Machine-learning estimates, not calculations

Calculations on the Al_Hf-Fe_i complex in HfZrO4 (Pc) (an ordered alloy) with surrogate HSE06 yield a binding energy with the Fermi level at mid-gap of 0.99 eV.

Calculations on a complex of a single Fe atom replacing Si and Si on the Hf sublattice at nearest-neighbour separation in hafnon, HfSiO4 with estimated HSE06 yield a neutral complex dissociation energy of 0.85 eV.